Neural-network predictions for real and hypothetical materials (not calculations)

compound; space group; case; functional; remark; result
MgFePtPbSe6; R3, #146; -; ML-HSE06 hybrid DFT; -; G 26.1 GPa
Rb3Sc3NpSe8; R-3m, #166; -; ML-r2SCAN+rVV10; -; electron effective mass 4.3 m_0
amorphous Ge0.12Te0.55Se0.1S0.23; -; -; ML-r2SCAN+rVV10; a learned potential made the glass; modulus of elasticity 17.7 GPa
Pb5Zr4TiO15; Cm, #8; Tl_Pb; ML-r2SCAN with HSE06 band edges; further charges may be stable; charge-state transition level (0/+) referenced to the VBM 0.83 eV
Ag3H2; R-3c; (01-18) surface; ML-r2SCAN meta-GGA; -; E_surf 0.54 J/m^2
SrSe2O5; P21/c, #14; Cl_O; ML-r2SCAN with HSE06 band edges; further charges may be stable; charge-state transition level (-/0) referenced to the VBM 3.02 eV
MgNb2O6(201); C2/m, #12; -; ML-r2SCAN meta-GGA; -; E_surf 0.80 J/m^2
Ca2Sn2S3O2; Pm, #6; -; ML-r2SCAN+rVV10; -; effective mass (holes) 0.73 m_0
LaV4Tc2P9; P-3m1, #164; -; ML-r2SCAN, quasi-harmonic to first order; -; r²SCAN orientation-averaged coefficient of linear thermal expansion at 300 K 8.3 ppm/K
SrZrO3–Sr0.5Pb0.5HfO3 heterointerface on BaZr0.75Hf0.25O3(001); -; -; an ML model of a dielectric-dependent hybrid + spin-orbit coupling; this method failed a lab check; valence-band offset (SrZrO3 minus Sr0.5Pb0.5HfO3) -1.07 eV
Sr2Ge2S5(010); P21/c, #14; -; ML-r2SCAN+rVV10; -; IP 4.97 eV
CdGa4As4S; R3m; As vacancy; ML-r2SCAN with HSE06 band edges; further charges may be stable; charge-state transition level (0/+) referenced to the VBM 0.80 eV
aktashite (Cu6Hg3As4S12); -; N_S; ML-DD-RSH-CAM; further charges may be stable; charge-state transition level (-/0) referenced to the VBM 0.54 eV
IrCu2; Pnma; (001) surface; ML-r2SCAN meta-GGA; -; E_surf 1.93 J/m^2
amorphous Ti0.42Ta0.28Ge0.2Sc0.1O2.09; -; -; ML-r2SCAN meta-GGA; a learned potential made the glass; total dielectric constant (electronic + ionic) 18.4
ScIr contact on Si(001), with S segregation; -; -; ML-r2SCAN meta-GGA; -; areal energy density of the interface 0.38 J/m^2
Dy5Mn2In4; R3m; -; ML-r2SCAN meta-GGA; -; G 34.6 GPa
Zn3In2GaC3N9; Cc, #9; V_Ga^{0}, Ga-rich; ML-r2SCAN meta-GGA; -; energy of formation 5.65 eV
YRh2In; Pmma, #51; -; ML-r2SCAN meta-GGA; -; ΔEf -0.72 eV atom⁻¹
Sr3Mg20Sc2Ga2Ag3; P3m1, #156; -; ML-r2SCAN meta-GGA; -; plasma frequency ωp 2.90 eV
KTm2Cu3Se5; Cmcm, #63; -; ML-r2SCAN meta-GGA; 4f levels left out; estimated band-gap energy 1.43 eV
Y8Zn7In14SnAs2; Pnma, #62; -; ML-r2SCAN meta-GGA; -; ΔEf -0.55 eV atom⁻¹
Pt; Fm-3m; dilute Sc solute; ML-r2SCAN meta-GGA; -; ΔH_sol (elemental solute reference) -4.37 eV
Ca3Zr4CN4; Ibca, #73; -; ML-r2SCAN+rVV10; -; G 74 GPa